However they are worded, all statements below give machine-learned estimates of the named method's results, not calculations or measurements. Some random noise has been added.

For the best-site segregation energy for an extra Ru atom between lattice sites at the YIn3/Ge(111) interface (remark: an idealized interface), the ML-r2SCAN value is -2.7 eV.
Method: ML-r2SCAN; property: segregation energy per atom (most stable interface position minus a position inside the semiconductor); structure: one Mo atom in an interstitial position in the interfacial region of LaSi2/SiGe(001) (remark: an idealized interface); value: -1.28 eV.
Density functional theory with ML-r2SCAN puts the segregation energy (minimum dopant energy over interface sites minus its energy within the semiconductor) for a single Cr interstitial placed at the TaB2-on-SiGe(110) interface (remark: an idealized interface) at about -1.9 eV.
ML-r2SCAN | N on a host lattice site at the buried interface of Y-covered Ge(111) (remark: an idealized interface) | segregation energy per dopant atom | about -4.2 eV
ML-r2SCAN puts the segregation energy for interstitial Co at the interface between VGe2 (CrSi2 type) and Si(110) (remark: an idealized interface) at -2.6 eV.
Applied to the GdSi (FeB type)/SiGe(110) heterointerface hosting a single Cu interstitial (remark: an idealized interface), ML-r2SCAN gives the bulk-to-interface transfer energy (dopant energy at the best interface site minus that in the semiconductor) as -2.38 eV.
Applied to the Zr3In/Si(001) interface with a single vanadium interstitial (remark: an idealized interface), ML-r2SCAN gives the interfacial dopant segregation energy as about -2.22 eV.
We report the ML-r2SCAN segregation energy per dopant atom for Zr at an interstitial site at the SiGe(001) face beneath a layer of Er (hcp) (remark: an idealized interface) as -2.2 eV.
The bulk-to-interface segregation energy obtained with ML-r2SCAN for one Zn atom in an interstitial position at the buried interface of amorphous Si0.7Ge0.3O2-covered Si(001) (remark: an idealized interface; a learned potential made the glass) is about -2.76 eV.
The interfacial segregation energy that ML-r2SCAN assigns to substitutional C on the Si site sitting between the EuSi2 film and the Si(001) surface (remark: an idealized interface) is about -1.61 eV.
Modelling Zn on Si(110) with Al at an interstitial site at the interface (remark: an idealized interface) with ML-r2SCAN, one finds that the minimum segregation energy (interface minus semiconductor interior, at the most favourable site) is about -2.1 eV.
ML-r2SCAN segregation energy for B substituting for Si at the interface that Si(001) forms with amorphous HfSiO4 (remark: an idealized interface; a learned potential made the glass): -0.1 eV.
The ML-r2SCAN data give the bulk-to-interface segregation energy for the B_i defect at the interface between Sr5Ge3 (relaxed from COD 8101451) and Si(110) (remark: an idealized interface) as -2.9 eV.
Evaluating the best-site segregation energy (interface minus semiconductor interior) for Be occupying one Ge site in the interfacial region of In/Ge(111) (remark: an idealized interface) with ML-r2SCAN gives -0.14 eV.
What does ML-r2SCAN give for the bulk-to-interface segregation energy of a single N atom replacing Si where Cr3Ga meets Si(111) (remark: an idealized interface)? -2.44 eV.
